# Output of a DFT surrogate for known or invented materials (not simulated directly)

## Bi3Ni9AlRb6Te18 (R3, rhombohedral)
ML-r2SCAN+rVV10 results
isochoric specific heat at 298 K: 0.221 J/(g K)